Surrogate-model predictions

[estimated HSE06] 4H-SiC (P63mc), Ag on Si's site next to P on C's site: binding energy Eb for Fermi energy at the valence band edge (isolated defects minus complex) = 0.26 eV
[ML-estimated HSE06] monoclinic ZrO2 (P21/c), Lu on Zr's site next to Ti on Zr's site (remark: shallow levels aren't counted): charge-state transition level (+1/0) referenced to the VBM = 0.44 eV
[estimated HSE06] monoclinic HfO2 (P21/c), silver–silicon complex (Ag_Hf–Si_Hf): binding energy Eb for Fermi energy at the conduction band edge (isolated defects minus complex) = -0.41 eV
[ML-estimated HSE06] alpha-Al2O3, zirconium–iron complex (Zr_Al–Fe_i): binding energy Eb for Fermi energy at mid-gap (isolated defects minus complex) = -0.16 eV
[ML-estimated HSE06] ordered Hf0.5Zr0.5O2 (Pc), beryllium–tantalum complex (Be_Hf–Ta_Hf), ordered arrangement of the alloy atoms: binding energy Eb for Fermi level at the host's own trapped hole's level (isolated defects minus complex) = 0.24 eV
[estimated HSE06] GaN, carbon–copper complex (C_Ga–Cu_i): binding energy Eb for C_Ga^{•} + Cu_i′ -> (C_Ga-Cu_i)^{×} (isolated defects minus complex) = 2.89 eV
[ML-HSE06] Si2N2O (Cmc21), Hf on Si's site next to P on Si's site: binding energy Eb for Hf_Si^{×} + P_Si^{•} -> (Hf_Si-P_Si)^{•} (isolated defects minus complex) = 0.39 eV
[ML-predicted HSE06] AlN, zinc–cobalt complex (Zn_Al–Co_i): binding energy Eb for Zn_Al′ + Co_i^{••} -> (Zn_Al-Co_i)^{•} (isolated defects minus complex) = 1.57 eV
[ML-HSE06] beta-Si3N4 (P63/m), carbon–tin complex (C_N–Sn_Si) (remark: shallow levels aren't counted): charge-state transition level (-1/-3) referenced to the VBM = 4.9 eV
[surrogate HSE06] Si, platinum–nitrogen complex (Pt_Si–N_i): binding energy Eb for Fermi energy at mid-gap (isolated defects minus complex) = 1.47 eV
[ML-HSE06] hexagonal La2O3, carbon–scandium complex (C_La–Sc_La) (remark: shallow levels aren't counted): charge-state transition level (+3/+2) referenced to the VBM = 0.55 eV
[estimated HSE06] wurtzite BeO (P63mc), lithium–titanium complex (Li_Be–Ti_Be): binding energy Eb for Li_Be′ + Ti_Be^{×} -> (Li_Be-Ti_Be)′ (isolated defects minus complex) = 0.2 eV
[surrogate HSE06] CaF2 (Fm-3m), vacancy–cobalt complex (V_F–Co_i): binding energy Eb for V_F^{•} + Co_i^{••} -> (V_F-Co_i)^{•••} (isolated defects minus complex) = -0.75 eV
[ML-r2SCAN] GeO2 (P42/mnm), Br migration by the interstitial mechanism, rutile, charge +1: migration barrier = 0.59 eV
[ML-estimated HSE06] α-quartz SiO2 (P3221), Ca on Si's site next to Y on Si's site: binding energy Eb for Ca_Si^{×} + Y_Si′ -> (Ca_Si-Y_Si)′ (isolated defects minus complex) = 1.84 eV
[surrogate HSE06] anatase TiO2, carbon–fluorine complex (C_i–F_i): binding energy Eb for Fermi level at the host's own trapped hole's level (isolated defects minus complex) = -0.13 eV
[surrogate r2SCAN] Y3Al5O12 (Ia-3d), Sb migration by the interstitial mechanism, garnet, charge +5: migration barrier = 2.02 eV
[ML-HSE06] C (Fd-3m), magnesium–iron complex (Mg_C–Fe_i) (remark: shallow levels aren't counted): charge-state transition level (+1/0) referenced to the VBM = 1.68 eV
[estimated r2SCAN] Ga2O3 (C2/m), Au migration by the interstitial mechanism, β-phase, charge -1: migration barrier = 0.78 eV
[surrogate HSE06] h-BN (P63/mmc), Zn on B's site next to Zn on B's site (remark: shallow levels aren't counted): charge-state transition level (+1/0) referenced to the VBM = 0.48 eV
[ML-estimated HSE06] rhombohedral LaAlO3 (R-3c), Be on Al's site next to interstitial F: binding energy Eb for Be_Al^{×} + F_i^{×} -> (Be_Al-F_i)^{×} (isolated defects minus complex) = 1.4 eV
[ML-predicted HSE06] Cu2O (Pn-3m), calcium–sodium complex (Ca_Cu–Na_Cu): binding energy Eb for Fermi energy at the valence band edge (isolated defects minus complex) = 0.19 eV
[ML-predicted HSE06] AlAs, lanthanum diffusing interstitially, q=+3: migration barrier = 1.56 eV